1. Pd (space group Im-3m), dilute Sc solute: ML-DFT-r2SCAN dissolution energy from the elemental solute -3.77 eV